Machine-learning estimates (not first-principles results).

ML-DFT-r2SCAN gives Co2MgGa in I4/mmm an elastic stiffness constant C66 of 74.7 GPa.